Properties predicted by machine learning (not calculations)

At the ML-r2SCAN level, monoclinic O$_4$Rh$_4$Sr$_3$ (space group C2/m) shows a daylight transmittance of a 10 nm film of 47.3 %.

According to ML-r2SCAN, cubic CdNi$_4$Zr (space group F$\bar{4}$3m) has an elastic modulus of 210 GPa.

According to ML-HSE06, orthorhombic Al$_2$LaO$_6$Y (space group Pmn2$_1$) has a refr. index of 1.97.

According to ML-r²SCAN+rVV10 with HSE06 band edges, PtO$_2$ (100) (Pnnm) on GeSe (100) (Pnma) has a conduction-band edge of the film above that of the substrate of -0.01 eV.

According to ML-r²SCAN+U shifted to the HSE06 gap, rhombohedral O$_{24}$P$_6$VZn$_3$Zr$_2$ (space group R3) has a 589 nm absorption coefficient due to k-conserving transitions of 0.0 per μm.

At the ML-r²SCAN+rVV10 level, Ag (111) (Fm$\bar{3}$m) deposited on CaNb$_2$O$_6$ (010) (Pbcn) shows a closest atomic contact across the interface of 2.36 Å.

According to ML-r2SCAN, tetragonal Au$_4$Cd$_2$Y (space group I4/mmm) has a maximum plasma frequency of 5.72 eV.

At the ML-r2SCAN level, monoclinic Au$_3$Si$_2$Y$_2$ (space group C2/m) shows a formation energy per atom including spin-orbit coupling of -0.77 eV atom⁻¹.

At the ML-r2SCAN level, PbF4 (space group Fdd2) shows a vibrational free energy at 600 K of -119 meV/atom.

According to ML-r²SCAN+rVV10 with HSE06 band edges, CoSn (10$\bar{1}$0) (P6/mmm) deposited on CaCN$_2$ (01$\bar{1}$2) (R$\bar{3}$m) (remark: this method failed a lab check) has an E$_F$ − E$_v$ at the interface of 2.31 eV.

According to ML-r²SCAN+rVV10, ErH₂I (space group R3̄m, No. 166) has an isochoric specific heat capacity (298 K) of 0.208 J g⁻¹ K⁻¹.

At the ML-HSE06 + SOC level, In0.3125Ga0.6875As/InP on Cd0.0625Mg0.9375Se(110) shows a predicted band gap of the second layer of 1.26 eV.